Learned estimates of DFT results:

When SrF₂ (strontium fluoride) [R3m, no. 160] is calculated with ML-r²SCAN, the average linear thermal expansion coefficient at 300 K is 19.5 ppm/°C.

We ran ML-r2SCAN, quasi-harmonic to first order on LaAu4As [F-43m] and found that its direction-averaged linear expansion coefficient αL(300 K) computed with the r2SCAN functional is 17.6 ppm/°C.

When ordered ZnGe₀.₅Si₀.₅P₂ [I-4, no. 82] is calculated with ML-r2SCAN, quasi-harmonic to first order, the direction-averaged linear expansion coefficient αL(300 K) computed with the r2SCAN functional is 5.7 ppm/°C.

We ran ML-r2SCAN, quasi-harmonic to first order on O2 Ti1 Zn1 [R-3m, no. 166] and found that its direction-averaged linear expansion coefficient αL(300 K) computed with the r2SCAN functional is 12.2 ppm/°C.

We ran ML-r2SCAN, quasi-harmonic to first order on Fe1 La1 O23 Ta8 [I4₁md, no. 109] and found that its direction-averaged linear expansion coefficient αL(300 K) computed with the r2SCAN functional is 3.8 ppm/°C.

We ran ML-r2SCAN, quasi-harmonic to first order on Ba4 I3 N6 Zn2 [C2/c, no. 15] and found that its direction-averaged linear expansion coefficient αL(300 K) computed with the r2SCAN functional is 18.3 ppm/°C.

We ran ML-r2SCAN, quasi-harmonic to first order on Co2 Si1 V1 [Fm-3m, no. 225] and found that its direction-averaged linear expansion coefficient αL(300 K) computed with the r2SCAN functional is 7.7 ppm/°C.

We ran ML-r2SCAN, quasi-harmonic to first order on Au10 Mg3 P5 Rh2 [Pmma, no. 51] and found that its direction-averaged linear expansion coefficient αL(300 K) computed with the r2SCAN functional is 13.6 ppm/°C.

When Dy2 Ga2 Mg1 O11 Sr4 [C2/m, no. 12] is calculated with ML-r2SCAN, quasi-harmonic to first order, the direction-averaged linear expansion coefficient αL(300 K) computed with the r2SCAN functional is 11.1 ppm/°C.

We ran ML-r2SCAN, quasi-harmonic to first order on CaPt3O6 [C2/m] and found that its direction-averaged linear expansion coefficient αL(300 K) computed with the r2SCAN functional is 6.4 ppm/°C.

When C2 Cr2 N2 Th1 [I4₁md, no. 109] is calculated with ML-r2SCAN, quasi-harmonic to first order, the direction-averaged linear expansion coefficient αL(300 K) computed with the r2SCAN functional is 6.0 ppm/°C.

We ran ML-r2SCAN, quasi-harmonic to first order on Dy1 F4 Gd3 O4 [R-3m, no. 166] and found that its direction-averaged linear expansion coefficient αL(300 K) computed with the r2SCAN functional is 11.6 ppm/°C.

When 2H delafossite silver aluminum oxide is calculated with ML-r2SCAN, quasi-harmonic to first order, the direction-averaged linear expansion coefficient αL(300 K) computed with the r2SCAN functional is 7.1 ppm/°C.

We ran ML-r²SCAN on Ba1 K7 O24 Pd1 Ta7 [R3m, no. 160] and found that its average linear thermal expansion coefficient at 300 K is 9.1 ppm/°C.

We ran ML-r²SCAN on Ag2 Al1 Nb8 O25 Ta1 [Pmm2, no. 25] and found that its average linear thermal expansion coefficient at 300 K is 5.2 ppm/°C.

We ran ML-r2SCAN, quasi-harmonic to first order on Be1 Bi6 O12 [R-3c, no. 167] and found that its direction-averaged linear expansion coefficient αL(300 K) computed with the r2SCAN functional is 10.6 ppm/°C.

When Cu10 Fe9 In6 Pd20 [C2/c, no. 15] is calculated with ML-r²SCAN, the average linear thermal expansion coefficient at 300 K is 13.9 ppm/°C.

We ran ML-r2SCAN, quasi-harmonic to first order on Hg1 Li1 O4 P1 [Cmcm, no. 63] and found that its direction-averaged linear expansion coefficient αL(300 K) computed with the r2SCAN functional is 15.1 ppm/°C.

We ran ML-r2SCAN, quasi-harmonic to first order on Cr2Pd2In [Cmcm] and found that its direction-averaged linear expansion coefficient αL(300 K) computed with the r2SCAN functional is 14.3 ppm/°C.

We ran ML-r²SCAN on Ca3SnO [Pm-3m] and found that its average linear thermal expansion coefficient at 300 K is 14.9 ppm/°C.

When Cu4 S1 [P-42₁c, no. 114] is calculated with ML-r²SCAN, the average linear thermal expansion coefficient at 300 K is 19.5 ppm/°C.

We ran ML-r2SCAN, quasi-harmonic to first order on ScSbTe4 [Pnc2] and found that its direction-averaged linear expansion coefficient αL(300 K) computed with the r2SCAN functional is 15.3 ppm/°C.

When Ba₂GeO₄ (barium orthogermanate) [Pnma, no. 62] is calculated with ML-r²SCAN, the average linear thermal expansion coefficient at 300 K is 14.7 ppm/°C.

When P1 Se15 V16 [Cm, no. 8] is calculated with ML-r2SCAN, quasi-harmonic to first order, the direction-averaged linear expansion coefficient αL(300 K) computed with the r2SCAN functional is 11.3 ppm/°C.

When Ca5 Ga7 In1 P12 V1 [Cc, no. 9] is calculated with ML-r2SCAN+rVV10, the average linear thermal expansion coefficient at 300 K is 9.2 ppm/°C.

When Ag2 Ge1 Te4 Zn1 [I-4, no. 82] is calculated with ML-r2SCAN, quasi-harmonic to first order, the direction-averaged linear expansion coefficient αL(300 K) computed with the r2SCAN functional is 8.2 ppm/°C.

When SrTi2O5 [Cmcm] is calculated with ML-r2SCAN, quasi-harmonic to first order, the direction-averaged linear expansion coefficient αL(300 K) computed with the r2SCAN functional is 8.6 ppm/°C.

We ran ML-r2SCAN+rVV10, quasi-harmonic to first order on Cl2 O7 Pr2 Ta2 [C2/m, no. 12] and found that its direction-averaged linear expansion coefficient αL(300 K) computed with the r2SCAN functional is 7.0 ppm/°C.

We ran ML-r2SCAN, quasi-harmonic to first order on Mn3Mo2P3 [Fmmm] and found that its direction-averaged linear expansion coefficient αL(300 K) computed with the r2SCAN functional is 10.9 ppm/°C.

When Ce1 O1 Se1 [P4/nmm, no. 129] is calculated with ML-r2SCAN, quasi-harmonic to first order, the direction-averaged linear expansion coefficient αL(300 K) computed with the r2SCAN functional is 13.3 ppm/°C.

When Ba1 S4 Sc1 Zn2 [I-42m, no. 121] is calculated with ML-r2SCAN, quasi-harmonic to first order, the direction-averaged linear expansion coefficient αL(300 K) computed with the r2SCAN functional is 13.5 ppm/°C.

We ran ML-r2SCAN, quasi-harmonic to first order on Cr1 Fe2 Se7 Si4 Te5 [Cm, no. 8] and found that its direction-averaged linear expansion coefficient αL(300 K) computed with the r2SCAN functional is 12.9 ppm/°C.